Task: estimate the ML-HSE06 result for Zn2CoO4 [P4122].
Answer: electronic contribution to the dielectric constant 5.71